# ML estimates for real and hypothetical materials (not first-principles results)

compound & symmetry & system & theory & work function [eV] \\
\hline
TiTaC2 & P4/mmm & (100) surface & ML-r2SCAN meta-GGA & 3.6 \\
(101)-oriented tetragonal Cu11BeCa8Si6 surface & P4/mnc & - & ML-r2SCAN meta-GGA & 3.2 \\
(001)-oriented tetragonal Ni2DyP2 surface & I4/mmm & - & ML-r2SCAN meta-GGA & 2.7 \\
SrMgZn4Cu2Rh2 & P6/mmm & (10-10) surface & ML-r2SCAN meta-GGA & 3.1 \\
(11-23)-oriented Mg2Tb Laves phase surface & - & - & ML-r2SCAN meta-GGA & 3.4 \\
(01-13)-oriented trigonal WTa2 surface & P-3m1 & - & ML-r2SCAN meta-GGA & 4.7 \\
Ir6Bi5S2 & R-3m & (11-20) surface & ML-r2SCAN+D4 & 4.3 \\
SrScSi4 & Pbam & (041) surface & ML-r2SCAN meta-GGA & 3.7 \\
(331)-oriented cubic ZnAg2Mg surface & Fm-3m & - & ML-r2SCAN meta-GGA & 4.1 \\
(001)-oriented orthorhombic Nb7B4N4 surface & Immm & - & ML-r2SCAN meta-GGA & 2.8 \\
(0001)-oriented rhombohedral Re2NaO6 surface & R-3m & - & ML-r2SCAN meta-GGA & 3.5 \\
(21-31)-oriented hexagonal Pd surface & P63/mmc & - & ML-r2SCAN meta-GGA & 5.1 \\
(10-14)-oriented rhombohedral IrCa surface & R-3m & - & ML-r2SCAN+rVV10 & 3.1 \\
Hf3Ru & P42/n & (100) surface & ML-r2SCAN+rVV10 & 3.6 \\
(10-10)-oriented rhombohedral Y3O surface & R-3c & - & ML-r2SCAN+rVV10 & 3.0 \\
(151)-oriented orthorhombic Ir5Cu surface & Cmmm & - & ML-r2SCAN+rVV10 & 5.3 \\